# Properties predicted by machine learning

With ML-HSEsol, we obtain for Bi2Hg7Be16Te23 (space group P1) an estimated E_gap of 0.9 eV.

Calculations on Ac4N2Se2S (space group C2/m) with ML-HSE06 hybrid DFT yield an estimated E_gap of 1.7 eV.

With ML-HSE06 hybrid DFT, we obtain for Se3TeCl10 (space group Pnn2) an estimated E_gap of 3.0 eV.

Calculations on Tl2MoI4Cl2 (space group C2/m) with ML-HSE06 hybrid DFT yield an estimated E_gap of 0.6 eV.

Calculations on ordered Cs0.5Rb0.375K0.125H (space group R-3m) with ML-HSE06 hybrid DFT yield an estimated E_gap of 3.3 eV.

With ML-HSE06 hybrid DFT, we obtain for silver zinc phosphate (space group P21) an estimated E_gap of 3.7 eV.

Calculations on Pm3Bi4H3O9 (space group R-3m) with ML-HSE06 hybrid DFT (remark: 4f levels left out) yield an estimated E_gap of 3.0 eV.

With ML-HSE06 hybrid DFT, we obtain for Cs4Rb2MgCd2F15 (space group P4/mmm) an estimated E_gap of 0.0 eV.

Calculations on Y8PSe4S3 (space group R-3m) with ML-HSE06 hybrid DFT yield an estimated E_gap of 0.0 eV.

Calculations on Cs3Sc8Ga6P2Au6 (space group C2/m) with ML-HSE06 hybrid DFT yield an estimated E_gap of 0.0 eV.

Calculations on BaGdLiSePo2 (space group Cmcm) with ML-HSE06 hybrid DFT yield an estimated E_gap of 1.6 eV.

With ML-HSE06 hybrid DFT, we obtain for CaAs2O6 (space group C2/c) an estimated E_gap of 5.2 eV.